Machine-learning estimates, not calculations

| Compound | Space group | Case | Functional | Result |
|---|---|---|---|---|
| monoclinic HfO2 | - | As_O-Cd_Hf complex | ML-HSE06 | pair binding energy ((As_O–Cd_Hf)[−1] formed from As_O[+1] + Cd_Hf[−2], positive means attraction) 1.32 eV |
| 4H-SiC | - | Sr_Si-H_i complex | ML-predicted HSE06 | pair binding energy ((Sr_Si–H_i)[0] formed from Sr_Si[−1] + H_i[+1], positive means attraction) 2.17 eV |
| AlN | - | Be_Al-Te_N complex | estimated HSE06 | pair binding energy ((Be_Al–Te_N)[0] formed from Be_Al[−1] + Te_N[+1], positive means attraction) 1.77 eV |
| HfZrO4 | Pc | Fe on Zr's site next to Mg on Hf's site, an ordered alloy | estimated HSE06 | pair binding energy ((Fe_Zr–Mg_Hf)[+1] formed from Fe_Zr[+1] + Mg_Hf[0], positive means attraction) 0.67 eV |